* ScNiZn (C2/m): ML-r2SCAN meta-GGA plasma frequency 4.19 eV
* Rh8Zn (I4/mmm): ML-r2SCAN meta-GGA plasma frequency 4.82 eV
* Zr3TiZn2N2 (P21/m): ML-r2SCAN meta-GGA plasma frequency 2.83 eV
* Ti4GaC2S (P-6m2): ML-r2SCAN meta-GGA plasma frequency 3.09 eV
* Ca2Zn12Cd2In6Bi3 (P-6m2): ML-r2SCAN meta-GGA plasma frequency 4.16 eV
* SrMgCu2Pd2Au10 (Pm): ML-r2SCAN meta-GGA plasma frequency 4.93 eV
* Fe2NiPt (I4/mmm): ML-r2SCAN meta-GGA plasma frequency 6.50 eV
* YSrGe2 (P6/mmm): ML-r2SCAN meta-GGA plasma frequency 2.73 eV
* Ba2MgNbO6 (Fm-3m): ML-r2SCAN meta-GGA plasma frequency 1.72 eV
* VRh6Sc (P4/mmm): ML-r2SCAN meta-GGA plasma frequency 5.15 eV
* W2Be2C3 (P6_3/mmc): ML-r2SCAN meta-GGA plasma frequency 2.32 eV
* YPd2AsTe (I4/mmm): ML-r2SCAN meta-GGA plasma frequency 3.70 eV
* Co3Ge (Fm-3m): ML-r2SCAN meta-GGA plasma frequency 6.60 eV
* Sc4Ta4RuC3 (Pmmn): ML-r2SCAN meta-GGA Drude plasma frequency calculated with r2SCAN 2.65 eV
* Ti24MnNi3Pd4 (F4_132): ML-r2SCAN meta-GGA plasma frequency 1.41 eV
* YScZn8Si2 (Cmmm): ML-r2SCAN meta-GGA plasma frequency 4.46 eV